{"compound": "Mg2Si2Sb3As", "space_group": "C2, #5", "method": "ML-r2SCANh", "electronic permittivity": 9.8}
{"compound": "ZnSnTeO6", "space_group": "P-31c, #163", "method": "ML-HSE06 hybrid DFT", "electronic permittivity": 3.82}
{"compound": "Sr2SnTiO6", "space_group": "P21/c, #14", "method": "ML-r2SCAN meta-GGA", "electronic permittivity by r2SCAN": 4.50}
{"compound": "LiGaO2 (lithium gallate)", "space_group": "R-3c, #167", "method": "ML-HSE06, on the structure from r2SCAN", "electronic permittivity in HSE06": 3.41}
{"compound": "Gd4Mg2Tl6Pb6O17", "space_group": "P-1, #2", "method": "ML-r2SCAN meta-GGA", "electronic permittivity by r2SCAN": 6.52}
{"compound": "double perovskite Sr2MgTeO6", "space_group": "I4/m, #87", "method": "ML-HSE06 hybrid DFT", "electronic permittivity": 3.38}
{"compound": "Ra2Ru3S4O4", "space_group": "I-4m2, #119", "method": "ML-r2SCAN meta-GGA", "electronic permittivity": 9.7}
{"compound": "CaIr2O4", "space_group": "Fd-3m", "method": "ML-r2SCAN meta-GGA", "electronic permittivity by r2SCAN": 6.10}
{"compound": "C19H15NOS2", "space_group": "P21, #4", "method": "ML-HSE06 hybrid DFT", "electronic permittivity": 3.12}
{"compound": "Ca2MgGeS4", "space_group": "P3m1", "method": "ML-r2SCAN meta-GGA", "electronic permittivity by r2SCAN": 6.52}
{"compound": "Na8Li4Ta6O21", "space_group": "Immm, #71", "method": "ML-HSE06, on the structure from r2SCAN", "electronic permittivity in HSE06": 3.41}
{"compound": "NiTiB6N6F6", "space_group": "P-3, #147", "method": "ML-HSE06 hybrid DFT", "electronic permittivity": 3.53}
{"compound": "Ba2MgWS6", "space_group": "Fm-3m, #225", "method": "ML-HSE06 hybrid DFT", "electronic permittivity": 8.1}
{"compound": "CdHfO3", "space_group": "R-3c", "method": "ML-HSE06 hybrid DFT", "electronic permittivity": 4.34}
{"compound": "BaSrB4Se10", "space_group": "P1, #1", "method": "ML-HSEsol", "electronic permittivity": 5.45}
{"compound": "CsCoSiO4", "space_group": "Pnma, #62", "method": "ML-HSE06 hybrid DFT", "electronic permittivity": 3.07}